Properties predicted by machine learning for materials that may not exist (not calculations):

When PbZr$_{2}$O$_{6}$ [P-31m] is calculated with ML-DFT-r2SCAN, the shear modulus is 74 GPa.